# ML estimates for real and hypothetical materials (not first-principles results)

We ran ML-hybrid DFT (HSE06) on tetragonal Cu$_{4}$NiO$_{5}$ (I4/m, no. 87) and found that its predicted band gap is 2.55 eV.
We ran ML-hybrid DFT (HSE06) on tetragonal Ba$_{2}$Ag$_{3}$Zn$_{4}$Ga (P$\bar{4}$m2, no. 115) and found that its predicted band gap is 0.00 eV.
When tetragonal ScTiSbO$_{6}$ (P4$_{2}$, no. 77) is calculated with ML-DD-RSH-CAM with spin-orbit coupling, the predicted band gap is 5.08 eV.
When SnI4 (P21/c) is calculated with ML-hybrid DFT (HSE06), the predicted band gap is 2.62 eV.